Estimated by a model fitted to DFT

We ran ML-estimated hybrid DFT (HSE06) on a Be interstitial defect adjacent to substitutional In on the Hf site (Be_i–In_Hf) in monoclinic hafnium oxide in P21/c, #14 and found that its binding energy Eb for EF at the CBM (isolated defects minus complex) is 0.07 eV.